ML estimates for materials that may not exist (not calculations)

Al4GaAgS8 (space group P-42m) by ML-r2SCAN => maximum thickness-shear electromechanical coupling coefficient k² 1.4 %
Sn2ScLaO7 (space group C2) by ML-r2SCAN => maximum thickness-shear electromechanical coupling coefficient k² 13.4 %
Ca3Ga3B5O15 (space group R3m) by ML-r2SCAN => maximum thickness-shear electromechanical coupling coefficient k² 1.6 %
Al2SrO4 (space group I-42d) by ML-r2SCAN => maximum thickness-shear electromechanical coupling coefficient k² 3.5 %
MoHfFeO6 (space group P42nm) by ML-r²SCAN+U and HSE06 => maximum thickness-shear electromechanical coupling coefficient k² 0.6 %
InGa3O6 (space group Cm) by ML-r2SCAN => maximum thickness-shear electromechanical coupling coefficient k² 27.7 %
SrBa2F6 (space group R32) by ML-r2SCAN => maximum thickness-shear electromechanical coupling coefficient k² 1.6 %
Ti2RhLiO6 (space group Pmc21) by ML-r2SCAN => maximum thickness-shear electromechanical coupling coefficient k² 11.1 %
CaSr3Zr4O12 (space group Pm) by ML-r2SCAN => maximum thickness-shear electromechanical coupling coefficient k² 0.3 %
Nb3Ba7O15 (space group P1) by ML-r2SCAN => maximum thickness-shear electromechanical coupling coefficient k² 1.7 %
MgMnO5As (space group Cc) by ML-r²SCAN+U and HSE06 => maximum thickness-shear electromechanical coupling coefficient k² 3.8 %
GaCd2NaS4 (space group I-42m) by ML-r2SCAN => maximum thickness-shear electromechanical coupling coefficient k² 8.1 %
Sc2Sr2O5 (space group R3m) by ML-r2SCAN => maximum thickness-shear electromechanical coupling coefficient k² 2.7 %
ZnRaOS (space group Cmc21) by ML-r2SCAN => maximum thickness-shear electromechanical coupling coefficient k² 3.7 %
ZrPb2GeO6 (space group Cm) by ML-r2SCAN => maximum thickness-shear electromechanical coupling coefficient k² 54.4 %